Estimated by a model fitted to DFT

crystal; symmetry; system; functional; result
In2O3; Ia-3; +4 state of mobile interstitial Cr, bixbyite; ML-predicted HSE06; migration barrier 1.42 eV
4H-SiC; -; Mo_i, q = +3; ML-predicted r2SCAN; migration energy 2.49 eV
bixbyite Y2O3; -; interstitially diffusing Co, q = +2; ML-predicted HSE06; diffusion barrier 1.15 eV
Cu2O; Pn-3m; Ge migration by the interstitial mechanism, cuprite, charge +4; ML-predicted r2SCAN; diffusion barrier 0.89 eV
silicon; -; Br interstitial in charge state -1; estimated r2SCAN; migration enthalpy 1.07 eV
β-Ga₂O₃; -; vanadium interstitial migration, q=+5; estimated r²SCAN; migration barrier 1.04 eV
BAs; F-43m; Li migration by the vacancy mechanism, zinc-blende, on B's site, paired with a vacancy of B, charge -1; ML-r2SCAN; migration barrier 3.32 eV
crystalline InGaZnO4, with Ga and Zn ordered in rows; -; Fe interstitial [0]; ML-r2SCAN; migration barrier 0.57 eV
Y3Al5O12; -; -1 state of interstitial Br, garnet; surrogate r2SCAN; migration barrier 0.78 eV
Rh; Fm-3m; P migration by the vacancy mechanism, fcc, on Rh's site, paired with a vacancy of Rh; ML-predicted r2SCAN; rate-limiting migration barrier 1.13 eV
quartz-type GeO2; -; interstitial Mn atom in charge state +3; estimated r2SCAN; migration energy 0.36 eV
La2O3; P-3m1; Cu migration by the interstitial mechanism, hexagonal, charge 0; surrogate HSE06; migration barrier 0.47 eV
SiO2; P3221; F migration by the vacancy mechanism, α-quartz, on O's site, paired with a vacancy of O, charge +3; ML-HSE06; migration barrier 3.47 eV
ZnTe; F-43m; interstitially diffusing H [-1], zinc-blende; surrogate HSE06; energy barrier for diffusion (excluding formation) 0.86 eV
ZrO2; P21/c; interstitial zinc diffusion, monoclinic, charge +2; ML-predicted r2SCAN; migration energy 2.22 eV
zinc-blende ZnS; -; +1 state of interstitial Ga; estimated HSE06; migration enthalpy 0.99 eV